Estimates for ideal, clean interfaces

formula & functional & remark & work of separation per unit area [J m-2] \\
\hline
film of MgCu2(111) on Bi2Te3(0001) & surrogate r2SCAN+rVV10 & this method failed a lab check: work of separation & 1.1 \\